ML-DFT-HSE06 predicts that Cl6CsPbTl (space group P-31c) has an estimated SOC-corrected minimum direct gap of 3.32 eV.